Machine-learning estimates, not calculations

Calculations on As interstitial [+1] in Ga2O3 (C2/m) (β-phase) with ML-estimated r2SCAN yield a long-range migration barrier of 0.55 eV.